formula & space group & theory & ⟨ħω_LO⟩ [meV] \\
\hline
NaBaAgSiO$_{4}$ & P2$_{1}$3 & ML-DFT (r2SCAN) & 39.6 \\
Ga$_{2}$TeS$_{4}$ & I4/m & ML-r2SCAN+rVV10 and r2SCAN & 31.7 \\
In4SbP3 & Amm2 & ML-r2SCAN+rVV10 and r2SCAN & 35.7 \\
La2Cu2S2TeSe & P4mm & ML-DFT (r2SCAN) & 26.2 \\
KMg(SO4)F & C2/c & ML-DFT (r2SCAN) & 45.9 \\
Ga4GeO8 & C2/m & ML-DFT (r2SCAN) & 73.4 \\
Ca$_{2}$ZrSnN$_{4}$ & P2/m & ML-DFT (r2SCAN) & 66.6 \\
CaZnTeSe & P$\bar{6}$m2 & ML-r2SCAN+rVV10 and r2SCAN & 26.0 \\
Ra$_{2}$DyNbO$_{6}$ & P2$_{1}$/c & ML-DFT (r2SCAN) & 64.8 \\
nickel orthosilicate & Cmcm & ML-DFT (r2SCAN) & 75.3 \\
Sr$_{3}$Pr$_{2}$Ge$_{3}$O$_{12}$ & Ia$\bar{3}$d & ML-DFT (r2SCAN) & 56.6 \\
Cu3NbTeSe3 & R3m & ML-DFT (r2SCAN) & 29.3 \\